Task: estimate the ML-r2SCAN result for a ZrRh3/Si(111) Schottky junction.
Answer: interfacial energy per unit area (γ_int) -1.30 J m-2

Task: estimate the ML-r2SCAN result for a Nb2Se3/ZnO(10-10) Schottky junction.
Answer: interfacial energy per unit area (γ_int) 0.76 J m-2

Task: estimate the ML-r2SCAN result for a VSb2/ZnSe(110) Schottky junction.
Answer: interfacial energy per unit area (γ_int) 0.83 J m-2

Task: estimate the ML-r2SCAN result for a HfSi2/BP(110) Schottky junction.
Answer: interfacial energy per unit area (γ_int) 1.31 J m-2